Estimated by a model fitted to DFT

film of orthorhombic nickel monosilicide (011) on orthorhombic barium carbonate (001) / ML-predicted r2SCAN+rVV10 (remark: this method failed a lab check: work of separation) / work of separation W_sep: 0.9 J m⁻²
film of L10 NbIr(101) on monoclinic SrBi2O4(100) / ML-predicted r2SCAN+rVV10 (remark: this method failed a lab check: work of separation) / work of separation W_sep: 1.4 J m⁻²
film of hexagonal Ti3Se4(11-20) on cubic NiMnSb(111) / ML-predicted r2SCAN+rVV10 / work of separation W_sep: 1.4 J m⁻²
P-3m1 ZrTe2(0001) on P6/mmm LaCu2(10-11) / ML-predicted r2SCAN+rVV10 / work of separation W_sep: 1.2 J m⁻²
film of hexagonal scandium diboride (11-20) on ZrSi2-type hafnium digermanide (010) / ML-predicted r2SCAN+rVV10 / work of separation W_sep: 3.1 J m⁻²
P4/mbm Nb3B2(111) on P-6m2 WC(10-10) / ML-predicted r2SCAN+rVV10 / work of separation W_sep: 4.9 J m⁻²
P4/nmm PaAs2(001) on I-4 Cu2ZnSnS4(100) / ML-predicted r2SCAN+rVV10 (remark: this method failed a lab check: work of separation) / work of separation W_sep: 1 J m⁻²
film of rhombohedral trinickel diselenide (10-11) on monoclinic cobalt monogermanide (110) / ML-predicted r2SCAN+rVV10 / work of separation W_sep: 1.8 J m⁻²
film of β-Ta2N(10-10) on tetragonal hafnium oxide (100) / ML-predicted r2SCAN+rVV10 (remark: this method failed a lab check: work of separation) / work of separation W_sep: 2.4 J m⁻²
film of tetragonal zinc tin phosphide (110) on orthorhombic calcium hydride (011) / ML-predicted r2SCAN+rVV10 / work of separation W_sep: 1.3 J m⁻²
film of cubic TiRu(111) on cubic FeNi3(111) / ML-predicted r2SCAN+rVV10 / work of separation W_sep: 4.3 J m⁻²
film of MAX-phase Zr2InN(0001) on orthorhombic magnesium germanium nitride (100) / ML-predicted r2SCAN+rVV10 (remark: this method failed a lab check: work of separation) / work of separation W_sep: 3 J m⁻²
B-terminated aluminium diboride-type magnesium diboride (0001)/CuPd(110) interface / ML-predicted r2SCAN+rVV10 (remark: this method has passed no lab check, and failed one on pairs that react) / work of separation W_sep: 4.1 J m⁻²
film of rock-salt thorium monophosphide (100) on defect chalcopyrite zinc indium selenide (100) / ML-predicted r2SCAN+rVV10 (remark: this method failed a lab check: work of separation) / work of separation W_sep: 1 J m⁻²
film of Td-WTe2(001) on cubic NiMnSb(100) / ML-predicted r2SCAN+rVV10 / work of separation W_sep: 1.1 J m⁻²
film of hexagonal Hf5Ge3(10-10) on C49 zirconium disilicide (021) / ML-predicted r2SCAN+rVV10 / work of separation W_sep: 3.3 J m⁻²
film of B2 TiTc(110) on hexagonal terbium(10-11) / ML-predicted r2SCAN+rVV10 / work of separation W_sep: 3.1 J m⁻²
film of antiperovskite Ti3InN(100) on orthorhombic V3B4(110) / ML-predicted r2SCAN+rVV10 / work of separation W_sep: 4.8 J m⁻²
film of trigonal Hf2N2S(0001) on wurtzite-stannite copper zinc silicon sulfide (010) / ML-predicted r2SCAN+rVV10 / work of separation W_sep: 1 J m⁻²
film of α-Al(100) on orthorhombic hafnium monosilicide (001) / ML-predicted r2SCAN+rVV10 / work of separation W_sep: 2.2 J m⁻²
P63/mmc CuScO2(10-10) on I-42d CuInTe2(103) / ML-predicted r2SCAN+rVV10 / work of separation W_sep: 0.7 J m⁻²
film of hexagonal magnesium diboride (10-11) on hexagonal Al5C3N(0001) / ML-predicted r2SCAN+rVV10 (remark: this method failed a lab check: work of separation) / work of separation W_sep: 1.5 J m⁻²
film of C49 zirconium disilicide (001) on C15 YRh2(110) / ML-predicted r2SCAN+rVV10 / work of separation W_sep: 4 J m⁻²
film of orthorhombic V2B3(111) on tetragonal tin(110) / ML-predicted r2SCAN+rVV10 / work of separation W_sep: 2.2 J m⁻²